Estimates for ideal, clean interfaces

Calculations on MoP(0001) [P-6m2]/GaN(0001)B [P6_3mc] with ML-estimated r²SCAN+rVV10 (remark: this method failed a lab check: work of separation) yield a work of separation per unit area of 3.91 J m-2.